{"compound": "amorphous Si17.6Mg13.3La8.2O60.9", "method": "ML-r2SCAN+rVV10", "remark": "a learned potential made the glass", "Young's modulus [GPa]": 89}